Estimates for ideal, clean interfaces

Within estimated r2SCAN+rVV10, Ru₂B₃(101̄0) (P6₃/mmc) on MgSiAs₂(101) (I4̄2d) (remark: this method failed a lab check: work of separation) is found to have a work of separation W_sep of 2 J/m2.
Within estimated r2SCAN+rVV10, In(101) on Ta2Si(112) (CuAl2 structure) (remark: this method has passed no lab check, and failed one on pairs that react) is found to have a work of separation W_sep of 2.3 J/m2.
Ir(111) on W2B(101) (CuAl2 structure) was studied in estimated r2SCAN+rVV10 (remark: this method has passed no lab check, and failed one on pairs that react), where its work of separation W_sep equals 5.6 J/m2.
Within estimated r2SCAN+rVV10, Pm-3m NdZn(110) on Fd-3m LaMg2(100) is found to have a work of separation W_sep of 1.9 J/m2.
V₃B₄(001) (Immm) on TmMg(100) (Pm3̄m) was studied in estimated r2SCAN+rVV10, where its work of separation W_sep equals 3.2 J/m2.
Within estimated r2SCAN+rVV10, Bi₃Se₄(0001) (R3̄m) on SrSe(100) (Fm3̄m) (remark: this method failed a lab check: work of separation) is found to have a work of separation W_sep of 0.3 J/m2.
Within estimated r2SCAN+rVV10, SrMoO₄(001) covered by Ir(111) (remark: this method failed a lab check: a work of adhesion's change between two substrates) is found to have a work of separation W_sep of 0.8 J/m2.
Within estimated r2SCAN+rVV10, AgTcO₄(112) (I4₁/a) on Lu₂Ti₂O₇(100) (Fd3̄m) is found to have a work of separation W_sep of 0.8 J/m2.
MoGe₂(001) (Pnma) on GaN(101̄0) (P6₃mc) was studied in estimated r2SCAN+rVV10 (remark: this method failed a lab check: work of separation), where its work of separation W_sep equals 2.1 J/m2.
Within estimated r2SCAN+rVV10, NiMnSb(111) (F4̄3m) on BaWO₄(112) (I4₁/a) (remark: this method failed a lab check: work of separation) is found to have a work of separation W_sep of 1.3 J/m2.
Within estimated r2SCAN+rVV10, Pm-3m Ni3Si(100) on Fm-3m HoTe(100) is found to have a work of separation W_sep of 2.5 J/m2.
Within estimated r2SCAN+rVV10, ZrB₂(101̄1) (P6/mmm) on TiS₂(0001) (P3̄m1) (remark: this method failed a lab check: work of separation) is found to have a work of separation W_sep of 1.7 J/m2.